# ML estimates for materials that may not exist (not first-principles results)

a-Si18.4In12.4Sn4.6O64.6 / ML-r2SCAN with HSE06's shift (remark: a learned potential made the glass; this method failed a lab check) / predicted Tauc optical gap: 3.7 eV
amorphous B59Si41 oxynitride with 39% N / ML-r2SCAN with HSE06's shift (remark: a learned potential made the glass; this method failed a lab check) / predicted Tauc optical gap: 5.1 eV
amorphous Si48Ta35Hf17 oxide / ML-r2SCAN with HSE06's shift (remark: a learned potential made the glass; this method failed a lab check) / predicted Tauc optical gap: 5.2 eV
a-SiYCaOxNy (Si:Y:Ca = 66:19:15, O:N = 70:30) / ML-r2SCAN with HSE06's shift (remark: a learned potential made the glass; this method failed a lab check) / predicted Tauc optical gap: 5.1 eV
amorphous Hf66Te16Bi10Ba8 oxide / ML-r2SCAN with HSE06's shift (remark: a learned potential made the glass; this method failed a lab check) / predicted Tauc optical gap: 4.1 eV
amorphous Mg53Se47 oxynitride with 50% N / ML-r2SCAN with HSE06's shift (remark: a learned potential made the glass; this method failed a lab check) / predicted Tauc optical gap: 3.6 eV
amorphous indium-silicon-selenium (42 at.% In, 20 at.% Si and 38 at.% Se) / ML-r2SCAN with HSE06's shift (remark: a learned potential made the glass; this method failed a lab check) / predicted Tauc optical gap: 0.7 eV
a-La17.3Ti12Nb6O64.8 / ML-r2SCAN with HSE06's shift (remark: a learned potential made the glass; this method failed a lab check) / predicted Tauc optical gap: 4.5 eV
a-Zr19Ti11.3Si3O66.7 / ML-r2SCAN with HSE06's shift (remark: a learned potential made the glass; this method failed a lab check) / predicted Tauc optical gap: 4.4 eV
a-Si19.5B14.3Li3.8O62.4 / ML-r2SCAN with HSE06's shift (remark: a learned potential made the glass; this method failed a lab check) / predicted Tauc optical gap: 7.8 eV
amorphous Ge15Se78In7 / ML-r2SCAN with HSE06's shift (remark: a learned potential made the glass; this method failed a lab check) / predicted Tauc optical gap: 1.5 eV
a-Ti14.5Zr11Ta6.8O67.8 / ML-r2SCAN with HSE06's shift (remark: a learned potential made the glass; this method failed a lab check) / predicted Tauc optical gap: 4.3 eV
amorphous Ca38Hf25B24Sc13 oxide / ML-r2SCAN with HSE06's shift (remark: a learned potential made the glass; this method failed a lab check) / predicted Tauc optical gap: 5.8 eV
amorphous Sn66Si23Sb11 oxide / ML-r2SCAN with HSE06's shift (remark: a learned potential made the glass; this method failed a lab check) / predicted Tauc optical gap: 2.8 eV
amorphous Al64Si26Hf10 oxynitride with 23% N / ML-r2SCAN with HSE06's shift (remark: a learned potential made the glass; this method failed a lab check) / predicted Tauc optical gap: 4.9 eV
a-Ta22.2Hf5.4La2.4O70 / ML-r2SCAN with HSE06's shift (remark: a learned potential made the glass; this method failed a lab check) / predicted Tauc optical gap: 4.8 eV
a-Si22.2Sr16.7O61.1 / ML-r2SCAN with HSE06's shift (remark: a learned potential made the glass; this method failed a lab check) / predicted Tauc optical gap: 6.0 eV
a-Si21.5Al11.3Zr2.5O64.8 / ML-r2SCAN with HSE06's shift (remark: a learned potential made the glass; this method failed a lab check) / predicted Tauc optical gap: 5.9 eV
a-Al24B8.1Si6.6O61.3 / ML-r2SCAN with HSE06's shift (remark: a learned potential made the glass; this method failed a lab check) / predicted Tauc optical gap: 6.3 eV
a-Hf21Ta5.8Si5.5O67.6 / ML-r2SCAN with HSE06's shift (remark: a learned potential made the glass; this method failed a lab check) / predicted Tauc optical gap: 5.1 eV
amorphous Al60Si31B9 oxynitride with 45% N / ML-r2SCAN with HSE06's shift (remark: a learned potential made the glass; this method failed a lab check) / predicted Tauc optical gap: 4.9 eV
a-Bi14.2Ba12.6Si9.9Nb2.8O60.6 / ML-r2SCAN with HSE06's shift (remark: a learned potential made the glass; this method failed a lab check) / predicted Tauc optical gap: 3.8 eV
a-Sn27.7Ti5.7O66.7 / ML-r2SCAN with HSE06's shift (remark: a learned potential made the glass; this method failed a lab check) / predicted Tauc optical gap: 2.9 eV
a-Ge25.1In6.1Zn4.7O64.1 / ML-r2SCAN with HSE06's shift (remark: a learned potential made the glass; this method failed a lab check) / predicted Tauc optical gap: 3.5 eV